Estimated by a model fitted to DFT

polar orthorhombic HfO2, first-neighbour pair formed by one Y atom in place of a host Hf atom and the Li interstitial
functional: estimated HSE06
energy released by the reaction Y_Hf(0) + Li_i(+1) → Y_Hf–Li_i(+1): 0.14 eV

4H-SiC (P63mc), Sn replacing a C atom beside Sc on the Si site
functional: ML-estimated HSE06
binding energy of the complex formed via Sc_Si(0) + Sn_C(+1) → Sc_Si–Sn_C(+1): 1.41 eV